Estimates for ideal, clean interfaces

Q: What does ML-r2SCAN+rVV10 give for R-3 ScCl3(0001) on R-3m Bi2Se3(0001)?
A: The separation work is 0.16 J/m^2.

Task: estimate the ML-r2SCAN+rVV10 result for the antiperovskite Ti3InN (111)/orthorhombic LaYO3 (110) interface (remark: this method failed a lab check: work of separation).
Answer: separation work 2.05 J/m^2

Q: What does ML-r2SCAN+rVV10 give for the hexagonal Zr5Si3 (10-10)/hexagonal Hf5Si3 (10-10) interface?
A: The separation work is 4.99 J/m^2.

Q: What does ML-r2SCAN+rVV10 give for Pm-3m FeCo(110) on I-42d ZnCN2(110) (remark: this method failed a lab check: work of separation)?
A: The separation work is 1.21 J/m^2.

Task: estimate the ML-r2SCAN+rVV10 result for the trigonal Ni2In3 (10-10)/orthorhombic YGe (001) interface.
Answer: separation work 2.18 J/m^2

Q: What does ML-r2SCAN+rVV10 give for Pm-3m TbMg(110) on Cmc21 Si2N2O(110) (remark: this method failed a lab check: work of separation)?
A: The separation work is 2.62 J/m^2.

Q: What does ML-r2SCAN+rVV10 give for the tetragonal MoSi2 (001)/cubic ZnSe (110) interface (remark: this method failed a lab check: work of separation)?
A: The separation work is 0.86 J/m^2.

Task: estimate the ML-r2SCAN+rVV10 result for R-3m PtCoO2(01-12) on Fm-3m PrH2(110).
Answer: separation work 2.34 J/m^2

Task: estimate the ML-r2SCAN+rVV10 result for MgB-terminated MgB2 (10−14) (aluminium diboride type) covered by Pt (001) (remark: this method has passed no lab check, and failed one on pairs that react).
Answer: ideal work of separation (W_sep) 4.19 J/m^2

Task: estimate the ML-r2SCAN+rVV10 result for the orthorhombic PtGe (001)/monoclinic NbTe2 (10-1) interface.
Answer: separation work 0.5 J/m^2

Q: What does ML-r2SCAN+rVV10 give for the orthorhombic Pb3O4 (100)/cubic Cs2PtCl6 (110) interface?
A: The separation work is 0.33 J/m^2.

Q: What does ML-r2SCAN+rVV10 give for Pm-3m AuZn(100) on I4/mmm HfH2(112)?
A: The separation work is 2.57 J/m^2.

Q: What does ML-r2SCAN+rVV10 give for the oP10-CrB4 (101)/fcc Rh (110) interface?
A: The separation work is 4.1 J/m^2.

Q: What does ML-r2SCAN+rVV10 give for the tetragonal V8N (110)/half-Heusler VFeSb (110) interface (remark: this method failed a lab check: work of separation)?
A: The separation work is 3.73 J/m^2.

Q: What does ML-r2SCAN+rVV10 give for the rhombohedral SbI3 (01-12)/rhombohedral Al2O3 (01-12) interface?
A: The separation work is 0.39 J/m^2.

Task: estimate the ML-r2SCAN+rVV10 result for the cubic Yb (100)/rhombohedral Zr3O (10-11) interface.
Answer: separation work 1.79 J/m^2

Task: estimate the ML-r2SCAN+rVV10 result for the trigonal Pd3P2S8 (0001)/rhombohedral KErS2 (0001) interface.
Answer: separation work 0.32 J/m^2

Task: estimate the ML-r2SCAN+rVV10 result for HfC (001) (rock salt type) covered by RuAl (110) (remark: this method has passed no lab check, and failed one on pairs that react).
Answer: ideal work of separation (W_sep) 3.14 J/m^2

Task: estimate the ML-r2SCAN+rVV10 result for Fm-3m PtSn2(110) on P63/mmc Pm(0001).
Answer: separation work 2.59 J/m^2

Q: What does ML-r2SCAN+rVV10 give for the hexagonal LaZn5 (11-21)/fcc Al (110) interface?
A: The separation work is 1.94 J/m^2.

Q: What does ML-r2SCAN+rVV10 give for the tetragonal PrOBr (001)/trirutile MgSb2O6 (001) interface?
A: The separation work is 0.59 J/m^2.

Task: estimate the ML-r2SCAN+rVV10 result for Zn(0001) on CaTiO3(100) (orthorhombic perovskite structure) (remark: this method failed a lab check: a work of adhesion's change between two substrates).
Answer: ideal work of separation (W_sep) 0.63 J/m^2

Task: estimate the ML-r2SCAN+rVV10 result for Fm-3m Ag(110) on Pa-3 RuS2(100) (remark: this method failed a lab check: work of separation).
Answer: separation work 1.3 J/m^2

Task: estimate the ML-r2SCAN+rVV10 result for the hexagonal Ho (0001)/cubic SrSe (100) interface (remark: this method failed a lab check: work of separation).
Answer: separation work 0.92 J/m^2